Estimated by a model fitted to DFT

| Compound | Functional | Remark | Work of separation per unit area [J m⁻²] |
|---|---|---|---|
| Fm-3m CaO(100) on Pna21 BeSiN2(010) | ML-predicted r2SCAN+rVV10 | - | 2.46 |
| L12 NbRh3(100)/cubic ZrIr3(100) junction | ML-predicted r2SCAN+rVV10 | - | 7.51 |
| cubic YZn(110)/cubic InP(110) junction | ML-predicted r2SCAN+rVV10 | this method failed a lab check: work of separation | 1.9 |
| P63/mmc V2AlC(0001) on Pnma Co2Si(001) | ML-predicted r2SCAN+rVV10 | - | 5.27 |
| cubic YH2(111)/cubic ZrO2(111) junction | ML-predicted r2SCAN+rVV10 | this method failed a lab check: work of separation | 1.95 |
| trigonal CaCd2As2(0001)/hexagonal MoSe2(0001) junction | ML-predicted r2SCAN+rVV10 | - | 0.43 |
| cubic Ir(110)/orthorhombic Ba5Sb4(201) junction | ML-predicted r2SCAN+rVV10 | this method failed a lab check: work of separation | 2.74 |
| cubic LaS(100)/hexagonal PdTe(10-10) junction | ML-predicted r2SCAN+rVV10 | - | 1.52 |